Surrogate-model predictions

## β-Si3N4 [P63/m], K on Si's site next to P on Si's site
ML-estimated HSE06 hybrid DFT results
binding energy of the complex (energy cost of separating the pair) for (K_{Si}-P_{Si})× from K_{Si}′ + P_{Si}•: 1.55 eV

## gallium(III) nitride, K–O complex (Kᵢ–O_{N})
ML-HSE06 hybrid DFT results
remark: shallow levels aren't counted
(+2/0) transition level above the valence band: 3.04 eV

## germanium, Te–Na complex (Te_{Ge}–Na_{Ge})
ML-predicted HSE06 hybrid DFT results
binding energy of the complex (energy cost of separating the pair) for (Na_{Ge}-Te_{Ge})× from Na_{Ge}′′ + Te_{Ge}••: 1.82 eV

## 4H-silicon carbide [P6₃mc], Ti–Ga complex (Ti_{Si}–Ga_{C})
ML-HSE06 hybrid DFT results
remark: shallow levels aren't counted
(+1/0) donor level above the valence band: 0.71 eV

## silicon, Mn–Bi complex (Mnᵢ–Bi_{Si})
ML-HSE06 hybrid DFT results
binding energy of the complex (energy cost of separating the pair) for neutral pair from neutral constituents: 0.44 eV

## monoclinic hafnium dioxide [P2₁/c], Sn–P complex (Sn_{Hf}–P_{O})
surrogate HSE06 hybrid DFT results
binding energy of the complex (energy cost of separating the pair) for (P_{O}-Sn_{Hf})′ from P_{O}′ + Sn_{Hf}×: 0.83 eV

## magnesia, interstitial Pt (Ptᵢ) diffusion, 2+ charge state
ML-r2SCAN meta-GGA results
migration barrier: 1.29 eV

## tetragonal SrTiO3 [I4/mcm], Ag on Sr's site next to Re on Sr's site
ML-HSE06 hybrid DFT results
binding energy of the complex (energy cost of separating the pair) for (Ag_{Sr}-Re_{Sr})′ from Ag_{Sr}′ + Re_{Sr}×: 0.08 eV

## indium(III) phosphide, Li–C complex (Liᵢ–Cᵢ)
ML-predicted HSE06 hybrid DFT results
remark: shallow levels aren't counted
(+1/0) donor level above the valence band: 0.87 eV

## aluminum nitride, vacancy–Ag complex (V_{Al}–Ag_{Al})
estimated HSE06 hybrid DFT results
binding energy of the complex (energy cost of separating the pair) for (Ag_{Al}-V_{Al})′′′′ from Ag_{Al}′′ + V_{Al}′′: -1.14 eV

## c-boron nitride, W–S complex (W_{B}–S_{N})
surrogate HSE06 hybrid DFT results
binding energy of the complex (energy cost of separating the pair) for EF = Ev + Eg/2: -0.76 eV

## monoclinic ZrO2 [P21/c], B on Zr's site next to F on O's site
estimated HSE06 hybrid DFT results
remark: shallow levels aren't counted
(+2/+1) double donor level above the valence band: 0.57 eV